# Learned estimates of DFT results

Q: What does ML-DFT-HSE06 give for triclinic C6H4Cl4GaNSePo in P-1, no. 2?
A: The estimated least direct gap is 2.49 eV.